compound	symmetry	functional	estimated minimum vertical gap between the valence and conduction bands [eV]
Ca₃Na₂F₈	#12	ML-r²SCAN+U	7.34